{"formula": "amorphous Ni45W33P22", "xc": "ML-DFT-r2SCAN", "remark": "a learned potential made the glass; the modulus is about 15% above a fully relaxed glass's", "elastic modulus (E) [GPa]": 174}
{"formula": "Nb18Mg7O36", "sg": "Pm", "case": "(201) surface", "xc": "ML-DFT-r2SCAN", "surface formation energy [J m-2]": 1.28}